Estimated by a model fitted to DFT

zircon, ZrSiO4, Sb interstitial [+3] by surrogate HSE06 -> migration barrier 1.36 eV
Ga2O3, +2 state of Ag on interstitial sites, β-phase by ML-predicted r2SCAN -> migration barrier 0.28 eV